Ti3Os on amorphous Al2O3; ML-r2SCAN (remark: a learned potential made the glass; this method failed a lab check); metal gate effective work function: 3.69 eV
Ca₄Rh₇As₆ (Im3̄m, cubic); ML-r2SCAN; incompressibility: 123 GPa
VMoAl3Si (P-4m2); ML-r2SCAN; bare plasma frequency ω_pl: 2.16 eV
CaO2·8H2O (P2/c); ML-HSE06; estimated E_gap: 6.38 eV
TiMoGaC (P3̄m1, trigonal); ML-r2SCAN; bare plasma frequency ω_pl: 3.78 eV
MoRuGe (310) (F4̄3m, cubic); ML-r2SCAN; work function Φ: 4.27 eV
amorphous Sn60Ge25Zr15 oxide; ML-r2SCAN (remark: a learned potential made the glass); low-frequency dielectric constant: 14.0
Sn5TeSe4 (I4); ML-HSE06; clamped-ion dielectric permittivity ε(∞): 28.4
Mo(110) on In2O3(0001) (corundum structure); ML-r2SCAN+rVV10 with HSE06 band edges; E_c − E_F at the interface: -0.71 eV
1L ZrS₃ contacted by Td-MoTe₂; ML-r2SCAN+rVV10; work per unit area to rigidly separate the interface: 0.29 J/m²
Y₃Ta₂Pd (P4/mmm, tetragonal); ML-r2SCAN; bare plasma frequency ω_pl: 3.64 eV
BaMgZnGa (R3m, rhombohedral); ML-r2SCAN; estimated E_gap: 0.00 eV